{"compound": "monoclinic B2 O9 Sc4", "space_group": "P2_1/c, no. 14", "system": "T = 300 K", "method": "ML-r2SCAN", "lattice thermal conductivity [W/(m K)]": 3.45}
{"compound": "monoclinic ordered Rb0.5Li0.5Cl", "space_group": "C2/c, no. 15", "system": "T = 300 K", "method": "ML-r²SCAN+rVV10", "lattice thermal conductivity [W/(m K)]": 0.71}
{"compound": "triclinic Al2 Ca1 Cu2 Mg1 Te6", "space_group": "P1, no. 1", "system": "T = 300 K", "method": "ML-r²SCAN+rVV10", "lattice thermal conductivity [W/(m K)]": 1.28}
{"compound": "orthorhombic Bi3 Br2 Cr5 O14 Si2", "space_group": "Pcca, no. 54", "system": "T = 300 K", "method": "ML-r²SCAN+U", "lattice thermal conductivity [W/(m K)]": 4.5}
{"compound": "tetragonal Ca1 K2 Nb2 O7", "space_group": "I4/mmm, no. 139", "system": "T = 300 K", "method": "ML-r2SCAN", "lattice thermal conductivity [W/(m K)]": 3.58}
{"compound": "tetragonal Bi1 F1 S1", "space_group": "P4/nmm, no. 129", "system": "T = 300 K", "method": "ML-r2SCAN", "lattice thermal conductivity [W/(m K)]": 2.40}
{"compound": "stannite Ag2CdSnSe4", "system": "T = 300 K", "method": "ML-r2SCAN", "lattice thermal conductivity [W/(m K)]": 0.50}
{"compound": "rhombohedral Ca1 Ga2 Hf1 O6", "space_group": "R-3c, no. 167", "system": "T = 300 K", "method": "ML-r2SCAN", "lattice thermal conductivity [W/(m K)]": 6.7}
{"compound": "cubic Ba2 Fe1 O6 Ta1", "space_group": "Fm-3m, no. 225", "system": "T = 300 K", "method": "ML-r²SCAN+U", "lattice thermal conductivity [W/(m K)]": 7.2}
{"compound": "monoclinic As4 Mg1 Na2 Sn2", "space_group": "C2/m, no. 12", "system": "T = 300 K", "method": "ML-r²SCAN+rVV10", "lattice thermal conductivity [W/(m K)]": 1.05}
{"compound": "monoclinic Ag7 Bi3 Li14 Se6", "space_group": "P2_1/c, no. 14", "system": "T = 300 K", "method": "ML-r²SCAN+rVV10", "lattice thermal conductivity [W/(m K)]": 0.74}
{"compound": "orthorhombic Au4 Ca1 Cs2 S4", "space_group": "Ibam, no. 72", "system": "T = 300 K", "method": "ML-r2SCAN", "lattice thermal conductivity [W/(m K)]": 0.53}